Approximate values from a learned model for possibly hypothetical materials (not calculations)

With ML-r2SCAN, we obtain for HgNiZrCa6 in Cmcm a unscreened plasma energy of free electrons of 2.00 eV.